Properties predicted by machine learning for real and hypothetical materials.

When the Pd(111)/Ta2O5(110) interface is calculated with ML-r2SCAN+rVV10 with HSE06 band edges, the electron barrier is 2.46 eV.
We ran ML-r2SCAN+rVV10 with HSE06 band edges on Ru(0001) on Zr-ended CaZrO3(010) (orthorhombic perovskite structure) and found that its electron barrier is 2.37 eV.
When the Bi(0001)/Al2SiO5(101) interface is calculated with ML-r2SCAN+rVV10 with HSE06 band edges, the electron barrier is 2.72 eV.
When the Pd(001)/ZnO(11−20) interface is calculated with ML-r2SCAN+rVV10 with HSE06 band edges, the electron barrier is 0.53 eV.
We ran ML-r2SCAN+rVV10 with HSE06 band edges on the Os(0001)/Sr-terminated SrSnO3(010) interface and found that its electron barrier is 0.52 eV.
When the Ag(001)/Nb2O5(111) interface is calculated with ML-r2SCAN+rVV10 with HSE06 band edges, the electron barrier is 0.49 eV.
When the Ir(001)/Hf-terminated SrHfO3(101) interface is calculated with ML-r2SCAN+rVV10 with HSE06 band edges, the electron barrier is 3.14 eV.
When the Au(001)/LaPO4(001) interface is calculated with ML-r2SCAN+rVV10 with HSE06 band edges, the electron barrier is 3.89 eV.
We ran ML-r2SCAN+rVV10 with HSE06 band edges on the CuZn(110)/BaF2(111) interface and found that its electron barrier is 3.46 eV.
When the Ba(110)/Si2N2O(010) interface is calculated with ML-r2SCAN+rVV10 with HSE06 band edges, the electron barrier is 3.23 eV.
When Pd(111) on Zr-ended CaZrO3(010) (orthorhombic perovskite structure) is calculated with ML-r2SCAN+rVV10 with HSE06 band edges, the electron barrier is 2.94 eV.
When the In(101)/LiTaO3(11−20) interface is calculated with ML-r2SCAN+rVV10 with HSE06 band edges, the electron barrier is 0.92 eV.
We ran ML-r2SCAN+rVV10 with HSE06 band edges on the Bi(0001)/B2O3(01−11) interface and found that its electron barrier is 2.92 eV.
When the Cu3Au(111)/YF3(111) interface is calculated with ML-r2SCAN+rVV10 with HSE06 band edges, the electron barrier is 4.40 eV.
When the Re(0001)/KBr(001) interface is calculated with ML-r2SCAN+rVV10 with HSE06 band edges, the electron barrier is 2.25 eV.
We ran ML-r2SCAN+rVV10 with HSE06 band edges on Zn(0001) on PbF2(110) (fluorite structure) and found that its electron barrier is 2.15 eV.
We ran ML-r2SCAN+rVV10 with HSE06 band edges on the Os(0001)/AlF3(10−10) interface and found that its electron barrier is 2.99 eV.
We ran ML-r2SCAN+rVV10 with HSE06 band edges on the Ir(111)/WO3(−101) interface and found that its electron barrier is 0.08 eV.
When the Fe(110)/LaOCl(001) interface is calculated with ML-r2SCAN+rVV10 with HSE06 band edges, the electron barrier is 1.55 eV.
When the Ta(110)/β-gallia-structured Ga2O3(100) interface is calculated with ML-r2SCAN+rVV10 with HSE06 band edges, the electron barrier is 0.18 eV.
We ran ML-r2SCAN+rVV10 with HSE06 band edges on the CuAu(101)/AlF3(01−12) interface and found that its electron barrier is 2.21 eV.
When the Cu(001)/LiF(001) interface is calculated with ML-r2SCAN+rVV10 with HSE06 band edges, the electron barrier is 6.22 eV.
We ran ML-r2SCAN+rVV10 with HSE06 band edges on the Cu(111)/La-terminated La2SiO5(010) interface and found that its electron barrier is 2.51 eV.
We ran ML-r2SCAN+rVV10 with HSE06 band edges on the Tl(0001)/LaInO3(001) interface and found that its electron barrier is 1.49 eV.
When the Cr(110)/BaO(001) interface is calculated with ML-r2SCAN+rVV10 with HSE06 band edges, the electron barrier is 0.50 eV.
We ran ML-r2SCAN+rVV10 with HSE06 band edges on the Pt(001)/AlPO4(10−12) interface and found that its electron barrier is 3.66 eV.
We ran ML-r2SCAN+rVV10 with HSE06 band edges on the Cd(0001)/LaInO3(100) interface and found that its electron barrier is 1.29 eV.
When the Pd(111)/polar orthorhombic hafnia-structured HfO2(100) interface is calculated with ML-r2SCAN+rVV10 with HSE06 band edges, the electron barrier is 2.50 eV.
When Cd(0001) on NaTaO3(120) (orthorhombic perovskite structure) is calculated with ML-r2SCAN+rVV10 with HSE06 band edges, the electron barrier is -0.10 eV.
When Ru(0001) on KBr(110) (rock salt structure) is calculated with ML-r2SCAN+rVV10 with HSE06 band edges, the electron barrier is 2.08 eV.
When the Sn(100)/LiCl(001) interface is calculated with ML-r2SCAN+rVV10 with HSE06 band edges, the electron barrier is 4.02 eV.
We ran ML-r2SCAN+rVV10 with HSE06 band edges on the Bi(0001)/La2SiO5(−101) interface and found that its electron barrier is 3.26 eV.